According to ML-DFT (r2SCAN), Sc₆Ti₂GeO₁₅ [P2₁, No. 4] has an α_V/3 at 300 K of 7 10⁻⁶/K.

According to ML-r²SCAN, quasi-harmonic to first order, Ta6Al2PbC3 [Pmmm] has an average linear CTE at 300 K (r2SCAN) of 6 10⁻⁶/K.

According to ML-DFT (r2SCAN), SrMgMn6GaNi3Ge5 [I-4m2] has an α_V/3 at 300 K of 15 10⁻⁶/K.

At the ML-DFT (r2SCAN) level, Pd₂B [Pnnm, No. 58] shows an α_V/3 at 300 K of 9 10⁻⁶/K.

At the ML-r²SCAN, quasi-harmonic to first order level, C₂H₉NO₆P₂ [P1̄, No. 2] shows an average linear CTE at 300 K (r2SCAN) of 19 10⁻⁶/K.

According to ML-DFT (r2SCAN), Sr₂Co₂ScN₃ [P2/m, No. 10] has an α_V/3 at 300 K of 9 10⁻⁶/K.

According to ML-r²SCAN, quasi-harmonic to first order, NbZn [Fm3̄m, No. 225] has an average linear CTE at 300 K (r2SCAN) of 9 10⁻⁶/K.

According to ML-r²SCAN, quasi-harmonic to first order, ordered FeSn₀.₅Ge₀.₅ [P4̄2₁m, No. 113] has an average linear CTE at 300 K (r2SCAN) of 16 10⁻⁶/K.

At the ML-DFT (r2SCAN) level, TaO (tantalum monoxide) [Pm3̄m, No. 221] shows an α_V/3 at 300 K of 5 10⁻⁶/K.

At the ML-DFT (r2SCAN) level, NbV₂ [P6/mmm, No. 191] shows an α_V/3 at 300 K of 6 10⁻⁶/K.

At the ML-r²SCAN, quasi-harmonic to first order level, YZr₄Te₈ [C2/m, No. 12] shows an average linear CTE at 300 K (r2SCAN) of 12 10⁻⁶/K.

At the ML-r²SCAN, quasi-harmonic to first order level, Ti₃Ge [Pmmn, No. 59] shows an average linear CTE at 300 K (r2SCAN) of 9 10⁻⁶/K.

According to ML-r²SCAN, quasi-harmonic to first order, BeAl [F4̄3m, No. 216] has an average linear CTE at 300 K (r2SCAN) of 14 10⁻⁶/K.

According to ML-r²SCAN, quasi-harmonic to first order, CoAs (cobalt arsenide) [P2₁3, No. 198] has an average linear CTE at 300 K (r2SCAN) of 13 10⁻⁶/K.

At the ML-DFT (r2SCAN) level, Ca₃La₁₄CdO₂₅ [C2/c, No. 15] shows an α_V/3 at 300 K of 9 10⁻⁶/K.

According to ML-r²SCAN, quasi-harmonic to first order, CdMn₄Se₅ [I4/m, No. 87] has an average linear CTE at 300 K (r2SCAN) of 17 10⁻⁶/K.

According to ML-DFT (r2SCAN), NbO(PO₄) (niobium oxyphosphate) [P4₁2₁2, No. 92] has an α_V/3 at 300 K of 4 10⁻⁶/K.

At the ML-DFT (r2SCAN) level, TeP₃ [Im3̄, No. 204] shows an α_V/3 at 300 K of 14 10⁻⁶/K.

According to ML-r²SCAN, quasi-harmonic to first order, FeSb4P4 [I4/m] has an average linear CTE at 300 K (r2SCAN) of 10 10⁻⁶/K.

According to ML-DFT (r2SCAN), Au3Sb [Pmmn] has an α_V/3 at 300 K of 22 10⁻⁶/K.

According to ML-r²SCAN, quasi-harmonic to first order, SrY₄P₂O₉ [Cmce, No. 64] has an average linear CTE at 300 K (r2SCAN) of 9 10⁻⁶/K.

According to ML-r²SCAN, quasi-harmonic to first order, Ti13Ge2B3N10 [P4/mmm] has an average linear CTE at 300 K (r2SCAN) of 8 10⁻⁶/K.

At the ML-r²SCAN, quasi-harmonic to first order level, Co₂GaB [C2/m, No. 12] shows an average linear CTE at 300 K (r2SCAN) of 11 10⁻⁶/K.

At the ML-r²SCAN, quasi-harmonic to first order level, YF₃ (yttrium fluoride) [Pnma, No. 62] shows an average linear CTE at 300 K (r2SCAN) of 14 10⁻⁶/K.